* Na2K2B2O5 (Cmcm), at 300 K: ML-r²SCAN isotopically pure κph 1.5 W m-1 K-1